Estimates, from a fitted model

ML-estimated heat of formation [eV atom⁻¹]
YbV2 0.03
SrBrI (space group Pnma, no. 62) -2.24
Cd2Mo3Br12O5 -1.10
Co₁₁As₂ -0.06
Rb₃SmCl₆ -2.41
AuBr₄Tl -0.50
H4S2AlBrO8 -1.57
FLa3O4 (space group Cmcm) -3.93